Rough figures, taken from calculations and perturbed at random

α-Al2O3, C on Al's site next to La on Al's site / approximate HSE06 (remark: C_Al–La_Al(+3) may not be converged; the host may rearrange around C_Al–La_Al(+3)) / fixed-charge binding energy for C_Al(+2) + La_Al(+1) → C_Al–La_Al(+3) 0.18 eV